Estimates from a network trained on simulations for known or invented materials (not first-principles results).

With ML-r²SCAN, we obtain for strontium magnesium tantalum nitride (SrMgTaN3) (space group Cmcm) a predicted electronic band gap of 1.6 eV.

With ML-HSE06, we obtain for Al replacing Zn (AlZn) in zinc titanium oxide (ZnTiO3) (space group R-3) (remark: further charges may be stable) a (1+/0) CTL above the VBM of 4.0 eV.